Estimates for ideal, clean interfaces

According to surrogate r2SCAN+rVV10, P63/m Nb3Se4(10-10) on I-42d AgAlS2(101) (remark: this method failed a lab check: work of separation) has a work of separation of 0.92 J/m².
At the surrogate r2SCAN+rVV10 level, Cr(110) on Al-terminated 211 MAX-structured Ta2AlC(0001) (remark: this method has passed no lab check, and failed one on pairs that react) shows a work of separation of 3.74 J/m².
According to surrogate r2SCAN+rVV10, Ru(0001) on LaInO3(001) (orthorhombic perovskite structure) (remark: this method failed a lab check: a work of adhesion's change between two substrates) has a work of separation of 2.05 J/m².
At the surrogate r2SCAN+rVV10 level, Pm-3m TmTl(111) on Fm-3m PtSn2(110) shows a work of separation of 2 J/m².
According to surrogate r2SCAN+rVV10, C2/c CaGa4O7(20-1) on Fm-3m MgO(100) has a work of separation of 0.96 J/m².
At the surrogate r2SCAN+rVV10 level, hexagonal SrCuAs(0001) covered by L12 Ni3Si(111) (remark: this method failed a lab check: work of separation) shows a work of separation of 1.25 J/m².
At the surrogate r2SCAN+rVV10 level, δ-ZnCl2(010) covered by sodalite-type Ca4Al6O13(100) shows a work of separation of 0.78 J/m².
According to surrogate r2SCAN+rVV10, hexagonal LaCu2(10-11) covered by tetragonal FePt(101) has a work of separation of 3.04 J/m².
At the surrogate r2SCAN+rVV10 level, Ba(110) on Sr-ended SrHfO3(101) (orthorhombic perovskite structure) (remark: this method failed a lab check: a work of adhesion's change between two substrates) shows a work of separation of 0.87 J/m².
According to surrogate r2SCAN+rVV10, Fm-3m Au(111) on P-4m2 AlInP2(112) [zincblende (110)] (remark: this method failed a lab check: work of separation) has a work of separation of 1.32 J/m².
According to surrogate r2SCAN+rVV10, cubic TaC(100) covered by CsCl-type TbZn(111) has a work of separation of 2.25 J/m².
According to surrogate r2SCAN+rVV10, Ca(111) on FeB-structured TiSi(110) (remark: this method has passed no lab check, and failed one on pairs that react) has a work of separation of 1.85 J/m².
At the surrogate r2SCAN+rVV10 level, P63/mmc Zn(0001) on Fm-3m Pb(100) shows a work of separation of 0.93 J/m².
According to surrogate r2SCAN+rVV10, FeB-type ZrGe(110) covered by hexagonal Zr(0001) has a work of separation of 3.08 J/m².
At the surrogate r2SCAN+rVV10 level, zircon-type NbBO4(110) covered by cubic TiIr3(100) (remark: this method failed a lab check: work of separation) shows a work of separation of 2.5 J/m².
According to surrogate r2SCAN+rVV10, Pnma Sr3GeO(010) on Pca21 ZrO2(100) has a work of separation of 1.47 J/m².
According to surrogate r2SCAN+rVV10, P63/mmc Mg(10-10) on Fm-3m HfN(100) has a work of separation of 1.52 J/m².
According to surrogate r2SCAN+rVV10, orthorhombic Cs2Se3(110) covered by cubic Li2S(111) has a work of separation of 0.27 J/m².
At the surrogate r2SCAN+rVV10 level, Pm-3m Pd3Sn(110) on Fd-3m SrPd2(100) shows a work of separation of 2.57 J/m².
At the surrogate r2SCAN+rVV10 level, monoclinic NdS2(100) covered by orthorhombic BiInO3(110) shows a work of separation of 0.88 J/m².
At the surrogate r2SCAN+rVV10 level, hexagonal WC(10-10) covered by orthorhombic CaAg(010) shows a work of separation of 2.28 J/m².
At the surrogate r2SCAN+rVV10 level, Fm-3m La(100) on Pbcn FeAl3Si2(001) shows a work of separation of 3 J/m².
At the surrogate r2SCAN+rVV10 level, hexagonal GaN(0001)A covered by rhombohedral ScCl3(0001) shows a work of separation of 1.02 J/m².
At the surrogate r2SCAN+rVV10 level, tetragonal CaMoO4(001) covered by rock-salt HoS(100) (remark: this method failed a lab check: work of separation) shows a work of separation of 1.41 J/m².
At the surrogate r2SCAN+rVV10 level, orthorhombic TiSi(110) covered by C15 ScNi2(100) shows a work of separation of 3.38 J/m².
According to surrogate r2SCAN+rVV10, 1T'-MoTe2(001) covered by C15 NdMg2(111) has a work of separation of 1.55 J/m².
At the surrogate r2SCAN+rVV10 level, tetragonal Rb2HgO2(110) covered by monoclinic NbSb2(20-1) (remark: this method failed a lab check: work of separation) shows a work of separation of 0.61 J/m².
According to surrogate r2SCAN+rVV10, monoclinic TiO(20-1) covered by hexagonal Zr(10-11) has a work of separation of 2.74 J/m².
At the surrogate r2SCAN+rVV10 level, orthorhombic BaMgF4(010) covered by rhombohedral KDyS2(10-14) shows a work of separation of 0.74 J/m².
At the surrogate r2SCAN+rVV10 level, tetragonal TiAl(101) covered by tetragonal Ta5Si3(110) shows a work of separation of 3.86 J/m².
According to surrogate r2SCAN+rVV10, tetragonal Ti5Si4(101) covered by tetragonal TaMoN(001) has a work of separation of 2.36 J/m².
At the surrogate r2SCAN+rVV10 level, cubic InP(110) covered by monoclinic CuAl(001) (remark: this method failed a lab check: work of separation) shows a work of separation of 1.82 J/m².